# Machine-learning estimates for real and hypothetical materials

compound, theory, remark, formation energy [eV/atom]
a-La0.76Sr0.24O1.38, ML-r²SCAN+rVV10, a learned potential made the glass, -3.48
amorphous (Ta2O5)0.387(In2O3)0.294(HfO2)0.319, ML-r²SCAN+rVV10, a learned potential made the glass, -2.83
amorphous As25Ge13Se52Te10, ML-r²SCAN+rVV10, a learned potential made the glass, -0.07
amorphous C56B33La11 at 2.304 g/cm³, ML-r²SCAN+rVV10, a learned potential made the glass, 0.03
Al0.84Zr0.06B0.1 metallic glass, ML-r²SCAN, a learned potential made the glass, 0.02
a-Ge0.65As0.06Sb0.06Te0.23, ML-r²SCAN+rVV10, a learned potential made the glass, 0.14
"amorphous silicon scandium oxynitride (Sc/(Si+Sc) = 0.08, N/(N+O) = 0.06)", ML-r²SCAN+rVV10, a learned potential made the glass, -2.88
a-Si0.15Sb0.13Te0.72, ML-r²SCAN+rVV10, a learned potential made the glass, 0.04
a-Si0.56In0.27P0.17O1.95, ML-r²SCAN+rVV10, a learned potential made the glass, -2.55
a-Nb0.47Se0.53, ML-r²SCAN+rVV10, a learned potential made the glass, -0.68
amorphous Si61Na39 oxide, ML-r²SCAN+rVV10, a learned potential made the glass, -2.77
a-Pb0.8Ge0.2O1.2, ML-r²SCAN+rVV10, a learned potential made the glass, -1.41